Rough figures, taken from calculations and perturbed at random.

The approximate HSE06 hybrid DFT barrier to migration along the (1 0 0) plane for Ga hopping between interstitial positions in monoclinic zirconium oxide (ZrO2) (#14, monoclinic, 3+ charge state) is 2.3 eV.
We consider In hopping between interstitial positions in hexagonal trisilicon tetranitride (Si3N4) (#176, β-phase, 1+ charge state), for which the approximate r2SCAN meta-GGA E_mig along [0 0 1] is about 0.1 eV.
Question: For C hopping between interstitial positions in cubic ordered Si0.5Ge0.5 (#216, ordered zinc-blende, neutral charge state), what is the Em (3D) in approximate r2SCAN meta-GGA? Answer: about 0.75 eV.
The barrier to migration along the (0 0 1) plane for Co migration by the interstitial mechanism in La2O3 (P-3m1, hexagonal, charge 0, unpaired electrons: 1), according to approximate r2SCAN meta-GGA, is about 0.5 eV.
System: S migration by the interstitial mechanism in Sc2O3 (Ia-3, bixbyite, charge +2); functional: approximate r2SCAN meta-GGA; Em (3D): about 1.1 eV.
Modelling diffusion of Sc-site Fe via Sc vacancies in cubic scandium(III) oxide (Sc2O3) (#206, bixbyite, 3- charge state, unpaired electrons: 5) with approximate HSE06 hybrid DFT, one finds that the Em (3D) is 2.5 eV.
At the approximate r2SCAN meta-GGA level, the Em (3D) for Mg hopping between interstitial positions in cubic scandium(III) oxide (Sc2O3) (#206, bixbyite, 2+ charge state) (remark: 1 of the search's elastic bands or relaxations gave no result, which could hide a lower path) is 1.7 eV.
Using approximate r2SCAN meta-GGA, we find that the E_mig along [0 0 1] for Sn hopping between interstitial positions in trigonal germanium oxide (GeO2) (#152, α-quartz, 4+ charge state) (remark: r2SCAN's barrier changed by -0.35 eV from the smaller supercell to the larger, so it may not be converged in the cell's size) is about 0.37 eV.
The approximate r2SCAN meta-GGA Em (3D) for diffusion of C-site N via C vacancies in cubic carborundum (SiC) (#216, 3C, 1+ charge state) is about 4.0 eV.
Approximate HSE06 hybrid DFT | Cu migration by the interstitial mechanism in BeO (P63mc, wurtzite, charge +1) | barrier to migration along the (0 0 1) plane | 0.7 eV
